Machine-learning estimates, not calculations

We ran ML-r2SCAN+rVV10 on a film of Hf₃Al₃C₅(0001) on ZrTe(11-20) and found that its interfacial work of separation is 1.9 J m⁻².